Estimates, from a fitted model

# ML-estimated lattice thermal conductivity [W/(m K)]; ML-estimated Young modulus [GPa]; ML-estimated Debye temperature [K]
SrNiS2: 2.6, 73, 333
Sm$_{0.5}$Pr$_{0.5}$Cu$_{0.97}$Sb$_{2}$: 2.0, 77, 220
NdZr2AlRh2: 3.7, 85, 232
ZnNi$_{2}$Sb$_{2}$: 2.5, 113, 279
Ce$_{3}$NbBi$_{5}$: 1.5, 72, 158
Ag$_{0.0015}$Cu$_{0.0085}$Bi$_{2}$TeSe$_{2}$: 0.80, 51, 168
Sr$_{3}$Cu$_{10}$SnTe$_{6}$S$_{4}$: 0.71, 56, 212
TaZnSn: 3.1, 166, 292